However they are worded, all statements below give machine-learned estimates of the named method's results, not calculations or measurements. Some random noise has been added.

This section concerns a complex of a Sb substitutional on Ge and W at an interstitial site in zinc-blende SiGe (F$\bar{4}$3m, long-range-ordered alloy), whose association energy (neutral defects, energy cost of separating the pair) in ML-HSE is 0.2 eV.
Here the binding energy (positive if they attract) (between neutral defects) for interstitial B next to interstitial Na in diamond cubic Si (Fd-3m) is given by ML-HSE as about 1.6 eV.
The ML-HSE prediction for the binding energy of the complex (positive means attraction) for neutral pair from neutral constituents of Li on a lattice site complexed with Mg on a lattice site in germanium is 2.2 eV.
The ML-HSE number for the trap binding energy (last interstitial only, all species neutral, positive if trapped) of the complex formed when the tungsten interstitial joins a vacant site bordered by four Mg in substitutional positions in diamond cubic silicon (Fd-3m) is about 2.07 eV.
The entry for a platinum–indium defect pair (Pt_{Ge}–In_{Ge}) in zinc-blende Si0.5Ge0.5 (ordered alloy structure) records the ML-HSE pair binding energy for neutral defects (positive = bound) as about 0.29 eV.
What does ML-HSE give for the pairing energy for neutral pair from neutral constituents (> 0 is attractive) of the gold–carbon complex (Au_Ge–C_Si) in zincblende SiGe (an ordered alloy)? 0.30 eV.
The ML-HSE binding energy Eb (neutral pair from neutral constituents, isolated defects minus complex) for the silver–copper complex (Agᵢ–Cuᵢ) in zinc blende SiGe (alloy in an ordered configuration) is 0.3 eV.
Question: For Hf on Si's site next to Ta on Ge's site in zinc-blende SiGe (F-43m, an ordered alloy), what is the binding energy E$_{b}$ (neutral pair from neutral constituents, positive if bound) in ML-HSE? Answer: 1.7 eV.
